* PbTiO3/SrZrO3 heterojunction grown on Sr0.5Ca0.5ZrO3(001): an ML model of a dielectric-dependent hybrid + SOC (remark: this method failed a lab check) conduction band offset (SrZrO3 relative to PbTiO3) 2.08 eV
* β-AlxIn1−xGaO3 (x = 0.75)/β-Al0.5In0.25Ga1.25O3 heterojunction grown on β-AlGaO3(−201): an ML model of a dielectric-dependent hybrid + SOC (remark: this method failed a lab check) conduction band offset (β-Al0.5In0.25Ga1.25O3 relative to β-Al0.75In0.25GaO3) -0.25 eV
* β-Ga2O3/β-AlGaO3 heterojunction grown on β-Al0.75In0.25GaO3(−201): an ML model of a dielectric-dependent hybrid + SOC (remark: this method failed a lab check) conduction band offset (β-AlGaO3 relative to β-Ga2O3) 0.83 eV
* YAlxIn1−xO3 (x = 0.25)/KTaxNb1−xO3 (x = 0.75) heterojunction grown on Ba0.5Ca0.5TiO3(001): an ML model of a dielectric-dependent hybrid + SOC (remark: this method failed a lab check) conduction band offset (KTa0.75Nb0.25O3 relative to YAl0.25In0.75O3) -2.00 eV
* SrxPb1−xSnO3 (x = 0.5)/PbTiO3 heterojunction grown on Sr0.5Ca0.5ZrO3(001): an ML model of a dielectric-dependent hybrid + SOC (remark: this method failed a lab check) conduction band offset (PbTiO3 relative to Sr0.5Pb0.5SnO3) -0.32 eV
* β-Al0.25In0.25Ga1.5O3/β-Al0.75Ga1.25O3 on β-Al0.25In0.25Ga1.5O3(010): an ML model of a dielectric-dependent hybrid + SOC (remark: this method failed a lab check) conduction band offset (β-Al0.75Ga1.25O3 relative to β-Al0.25In0.25Ga1.5O3) 0.73 eV
* SrZrO3/BiYO3 heterojunction grown on PbHf0.75Sn0.25O3(001): an ML model of a dielectric-dependent hybrid + SOC (remark: this method failed a lab check) conduction band offset (BiYO3 relative to SrZrO3) -0.86 eV
* BiScO3/BaSnO3 on BiScO3(001): an ML model of a dielectric-dependent hybrid + SOC (remark: this method failed a lab check) conduction band offset (BaSnO3 relative to BiScO3) -1.39 eV